Machine-learning estimates, not calculations

ML-predicted HSE06 run on 3C-SiC (F-43m), F_Si-K_i pair (remark: shallow levels aren't counted) finished: charge transition level (+3/+2) below the conduction band minimum = 2.19 eV
ML-predicted HSE06 run on alpha-GaN, copper replacing a gallium atom next to a missing nitrogen atom (remark: shallow levels aren't counted) finished: transition level below conduction band (+1/0) = 1.92 eV